Learned estimates of DFT results (not first-principles results).

[ML-r2SCAN+rVV10] ZnSnSb2 (I-42d), at 300 K: lattice thermal conductivity = 12.3 W/(m·K)
[ML-r2SCAN+U] orthorhombic Co3BeSi2Se4O4 (Pmc21, #26), T/K = 300: lattice thermal conductivity = 4.9 W/(m·K)
[ML-DFT-r2SCAN] cubic CaLiF3 (Pm-3m, #221), T/K = 300: lattice thermal conductivity = 3.9 W/(m·K)
[ML-DFT-r2SCAN] tetragonal ordered Mg0.5Hg0.5BeS2 (I-42m, #121), T/K = 300: lattice thermal conductivity = 5.8 W/(m·K)
[ML-DFT-r2SCAN] tetragonal Mg7PbAg16O32 (I-4, #82), T/K = 300: lattice thermal conductivity = 4.8 W/(m·K)
[ML-DFT-r2SCAN] monoclinic TbNaCsBS5 (Pc, #7), T/K = 300: lattice thermal conductivity = 0.65 W/(m·K)
[ML-DFT-r2SCAN] Sr7Ta4O19 (C2/m), at 300 K: lattice thermal conductivity = 1.86 W/(m·K)
[ML-r2SCAN+U] tetragonal MnRa2Si2O7 (P-421m, #113), T/K = 300: lattice thermal conductivity = 2.28 W/(m·K)
[ML-DFT-r2SCAN] CdRuMoO6 (P312), at 300 K: lattice thermal conductivity = 3.55 W/(m·K)
[ML-DFT-r2SCAN] tetragonal BeCaS2 (I-42d, #122), T/K = 300: lattice thermal conductivity = 4.0 W/(m·K)
[ML-r2SCAN+rVV10] triclinic ordered Cd0.5Zn0.5S (P-1, #2), T/K = 300: lattice thermal conductivity = 5.8 W/(m·K)
[ML-r2SCAN+rVV10] Y2ZrGeTe6 (Pmn21), at 300 K: lattice thermal conductivity = 1.11 W/(m·K)
[ML-DFT-r2SCAN] Rb2Ti4O9 (Imm2), at 300 K: lattice thermal conductivity = 2.09 W/(m·K)
[ML-DFT-r2SCAN] rhombohedral CaRa2B6O12 (R-3c, #167), T/K = 300: lattice thermal conductivity = 1.62 W/(m·K)
[ML-DFT-r2SCAN] BaSr3Nd8O16 (Cmcm), at 300 K: lattice thermal conductivity = 2.36 W/(m·K)
[ML-r2SCAN+U] tetragonal IrSnCrO6 (P42nm, #102), T/K = 300: lattice thermal conductivity = 32.1 W/(m·K)